Machine-learning estimates for known or invented materials

We ran ML-r2SCAN on Be1 Se2 Zn1 [Pna2₁, No. 33] and found that its total (electronic + ionic) dielectric constant is 8.6. When Ge5 K4 O12 [P-3m1, No. 164] is calculated with ML-r2SCAN, the total (electronic + ionic) dielectric constant is 8.7.